Values estimated by a neural network for known or invented materials (not simulated directly):

[ML-r²SCAN] Nd₃Ga₂Al₄ (C2/m): shear modulus μ = 58 GPa